{"compound": "O8 P2 Sn1 Sr1", "space_group": "P-1, #2", "method": "ML-r2SCAN meta-GGA", "hole mass [m_e]": 4.7}
{"compound": "Ba2 Li2 O40 P12 Pb7", "space_group": "P-1, #2", "method": "ML-r2SCAN meta-GGA", "hole mass [m_e]": 7.8}